| Compound | Theory | Remark | Result |
|---|---|---|---|
| amorphous Hf81Ca19 oxide | ML-r²SCAN+rVV10 | a learned potential made the glass | formation energy -3.69 eV/atom |
| amorphous As30Sb70 | ML-r²SCAN+D3 | a learned potential made the glass | predicted gap without tail states 1.05 eV |